Crystal  Space group  Method  Result
orthorhombic Cs2RbPtO2  Pnnm, orthorhombic  ML-r²SCAN+rVV10 shifted to the HSE06 gap  efficiency of an ideal solar cell 0.5 μm thick by direct absorption 12.7 %
cubic CaIrSn  P2_13, cubic  ML-DFT-r2SCAN  elastic constant (C11) 98 GPa